Estimates for ideal, clean interfaces

crystal & functional & remark & work of separation [J m-2] \\
\hline
L12 TmIn$_3$(110)/B1 CdO(100) interface & surrogate r²SCAN+rVV10 & this method failed a lab check: work of separation & 1.74 \\